These calculated values have been blurred a little, so none is exact.

Approximate HSE | Bi in place of Ge or Si at the interface of Si0.75Ge0.25 on Si(110) (1.19×10¹⁴ per cm²) (remark: the alloy is an ordered stand-in) | energy relative to the main interface site (in place of Ge, in the interior of Si0.75Ge0.25) | about 0.0 eV
The migration barrier (in all three dimensions) for migration of the P_Ge–Vac_Ge pair in cubic Ge (Fd-3m, diamond-cubic, singly negative) (remark: At the lowest form or the saddle a carrier is only weakly bound, and spreads over much of the supercell), according to approximate HSE, is about 0.86 eV.
According to approximate HSE, the binding energy (positive if they attract) (Sr_Hf(+1) + Y_Hf(-1) → Sr_Hf–Y_Hf(0)) for Sr on Hf's site next to Y on Hf's site in monoclinic HfO2 (P21/c) (remark: the host may rearrange around Sr_Hf–Y_Hf(0); the host may rearrange around Sr_Hf(+1)) equals about 0.91 eV.
Approximate HSE puts the metastable transition level below conduction band (+2/+1) for Sn incorporated on the In sublattice paired with H in an interstitial position in zinc-blende InP (F-43m) at about 0.5 eV.
According to approximate r²SCAN, the upper bound on the migration barrier (in all three dimensions) for Be migration by the vacancy mechanism in Al2O3 (R-3c, corundum, on Al's site, paired with a vacancy of Al, charge -4) (remark: The guest and the vacancy have formal charges of one sign, so they may repel, and be kept together only by the definition) equals 2.32 eV.
When Zr interstitial migration in rhombohedral Al2O3 (R-3c, corundum, doubly positive) is treated with approximate HSE, the migration barrier (along [0 0 1]) is about 3.26 eV.
What does approximate r²SCAN+rVV10 with HSE06 band edges give for the hole barrier of Cmcm ZrSi2(001) on P31c Si3N4(10-10) (remark: this method failed a lab check: a barrier's change between two metals on one substrate)? about 1.69 eV.
We report the approximate r²SCAN metastable transition level above valence band (+2/+1) for Zr incorporated on the Si sublattice paired with an O vacancy defect in α-quartz SiO2 (remark: Zr_Si–v_O(+2) may not be converged) as 2.5 eV.
If approximate r²SCAN is used for Be incorporated on the Si sublattice paired with Ga incorporated on the Si sublattice in 4H-SiC (P63mc), the resulting transition level above valence band (-2/-3) is 1.5 eV.
